## Ba3GeNb4O15 in P4bm
ML-DFT-r2SCAN results
conduction-band effective mass: 1.2 m_e

## Rb2TeO3 in P-3
ML-DFT-r2SCAN results
conduction-band effective mass: 1.3 m_e

## KMo(SO4)2 in P-3
ML-r²SCAN+U results
conduction-band effective mass: 11 m_e

## CoPtGa2O6 in P-4m2
ML-r²SCAN+U results
conduction-band effective mass: 0.7 m_e

## Ge2As3PO12 in C2/c
ML-r²SCAN+U results
conduction-band effective mass: 0.5 m_e

## H21C29N2ClO5 in P-1
ML-r²SCAN+rVV10 results
conduction-band effective mass: 10 m_e

## Cs2SiF8 in C2/m
ML-DFT-r2SCAN results
conduction-band effective mass: 14 m_e

## Ag2GaAlSe4 in I-4
ML-DFT-r2SCAN results
conduction-band effective mass: 0.15 m_e